Surrogate-model predictions

formula; space group; system; method; remark; result
alpha-quartz GeO2; -; Be on Ge's site next to Na on Ge's site; surrogate HSE06; -; E_B (neutral) 2.69 eV
cubic Y2O3; -; N on O's site next to Sb on Y's site; estimated HSE06; -; Fermi-level-dependent binding energy at the conduction band's bottom -0.01 eV
Hf0.5Zr0.5O2 in hafnia's polar orthorhombic form, with Hf and Zr in alternate (001) planes; -; extra, interstitial lithium atom beside tantalum on the hafnium site; estimated HSE06; -; charge-neutral pair binding energy 0.69 eV
polar orthorhombic HfO2; -; B on Hf's site next to Sr on Hf's site; surrogate HSE06; -; binding energy for E_F pinned at mid-gap 0.55 eV
sinoite (Si2N2O); -; Be_Si-Sn_Si pair; surrogate HSE06; -; reaction energy gain for Be_Si(-2) + Sn_Si(0) → Be_Si–Sn_Si(-2) 0.22 eV
SiGe, ordered as zinc blende (the real alloy is random); -; 1NN complex of the Si monovacancy with substitutional N on the Si site; ML-estimated HSE06; -; binding energy of the -1 complex 0.8 eV
α-Al2O3; -; Hf on Al's site next to Mn on Al's site; surrogate HSE06; shallow levels aren't counted; transition level for -2/-3 relative to the VBM 8 eV
bulk 2H-MoS2; -; Ni_Mo-Be_i complex; estimated HSE06; -; association energy for Ni_Mo(-1) + Be_i(+1) → Ni_Mo–Be_i(0) 1.95 eV
AlAs; F-43m; interstitial W with charge +4, zinc-blende; ML-r2SCAN; -; hopping barrier for long-range diffusion 1.85 eV
zinc-blende GaP; -; Fe_Ga-Ti_Ga pair; estimated HSE06; -; binding energy associated with Fe_Ga(-1) + Ti_Ga(+1) → Fe_Ga–Ti_Ga(0) 0.48 eV
α-GaN; -; single P atom replacing Ga next to the Be-on-Ga substitution; ML-predicted HSE06; -; binding energy (positive if they attract) (Be_Ga(-1) + P_Ga(+2) → Be_Ga–P_Ga(+1)) 1.01 eV
diamond; -; nearest-neighbour configuration of one Ga atom in place of a host C atom and substitutional S on the C site; surrogate HSE06; -; energy released by the reaction Ga_C(-1) + S_C(+2) → Ga_C–S_C(+1) 2.71 eV